Ni(001) on NbB(010) (CrB structure)
functional: ML-r2SCAN+rVV10
remark: this method failed a lab check
separation work: 4.9 J m-2

interface between CuAu(101) and Ta-terminated 211 MAX-structured Ta$_{2}$AlC(0001)
functional: ML-r2SCAN+rVV10
remark: this method failed a lab check
separation work: 4.2 J m-2

interface between In(101) and andalusite-structured Al$_{2}$SiO$_{5}$(101)
functional: ML-r2SCAN+rVV10
remark: this method failed a lab check
separation work: 0.4 J m-2

interface between Au(111) and TiSi$_{2}$(010) (C54 type)
functional: ML-r2SCAN+rVV10
remark: this method failed a lab check
separation work: 2.6 J m-2

interface between Ir(001) and rock salt-structured TiC(001)
functional: ML-r2SCAN+rVV10
remark: this method failed a lab check
separation work: 4.1 J m-2

interface between NiAl(110) and Sn-terminated 211 MAX-structured Ti$_{2}$SnC(0001)
functional: ML-r2SCAN+rVV10
remark: this method failed a lab check
separation work: 2.1 J m-2

interface between Mo(110) and rock salt-structured NaF(001)
functional: ML-r2SCAN+rVV10
remark: this method failed a lab check
separation work: 0.4 J m-2

CuPd(110) on W-ended WC(0001) (tungsten carbide structure)
functional: ML-r2SCAN+rVV10
remark: this method failed a lab check
separation work: 4.7 J m-2

interface between Ru(0001) and N-terminated ε-Fe2N-structured Ta$_{2}$N(0001)
functional: ML-r2SCAN+rVV10
remark: this method failed a lab check
separation work: 3.1 J m-2

interface between RuAl(110) and rock salt-structured CaO(110)
functional: ML-r2SCAN+rVV10
remark: this method failed a lab check
separation work: 1.8 J m-2

interface between Nb(110) and V-terminated A15-structured V$_{3}$Si(001)
functional: ML-r2SCAN+rVV10
remark: this method failed a lab check
separation work: 4.4 J m-2

interface between Sb(0001) and rutile-structured SnO$_{2}$(110)
functional: ML-r2SCAN+rVV10
remark: this method failed a lab check
separation work: 0.7 J m-2

interface between Cu(001) and FeB-structured TiSi(210)
functional: ML-r2SCAN+rVV10
remark: this method failed a lab check
separation work: 3.0 J m-2

interface between Cr(110) and olivine-structured BeAl$_{2}$O$_{4}$(100)
functional: ML-r2SCAN+rVV10
remark: this method failed a lab check
separation work: 1.9 J m-2

interface between RuAl(110) and andalusite-structured Al$_{2}$SiO$_{5}$(101)
functional: ML-r2SCAN+rVV10
remark: this method failed a lab check
separation work: 0.9 J m-2

Tl(0001) on MoB2(01−12) (rhombohedral MoB2 structure)
functional: ML-r2SCAN+rVV10
remark: this method failed a lab check
separation work: 1.8 J m-2

interface between Ca(111) and SiO$_{2}$(101) (α-cristobalite type)
functional: ML-r2SCAN+rVV10
remark: this method failed a lab check
separation work: 0.4 J m-2

interface between Ir(001) and ruthenium diboride-structured RuB$_{2}$(210)
functional: ML-r2SCAN+rVV10
remark: this method failed a lab check
separation work: 4.6 J m-2

interface between Ta(110) and rock salt-structured NaCl(110)
functional: ML-r2SCAN+rVV10
remark: this method failed a lab check
separation work: 0.7 J m-2

interface between In(101) and rock salt-structured HfN(001)
functional: ML-r2SCAN+rVV10
remark: this method failed a lab check
separation work: 1.7 J m-2

Pt(111) on VN(110) (rock salt structure)
functional: ML-r2SCAN+rVV10
remark: this method failed a lab check
separation work: 3.6 J m-2

interface between Pd(111) and rutile-structured MgF$_{2}$(101)
functional: ML-r2SCAN+rVV10
remark: this method failed a lab check
separation work: 0.6 J m-2

interface between Os(0001) and rock salt-structured TaC(110)
functional: ML-r2SCAN+rVV10
remark: this method failed a lab check
separation work: 5.3 J m-2

interface between Be(0001) and rhombohedral MoB2-structured MoB$_{2}$(10$\bar{1}$4)
functional: ML-r2SCAN+rVV10
remark: this method failed a lab check
separation work: 3.1 J m-2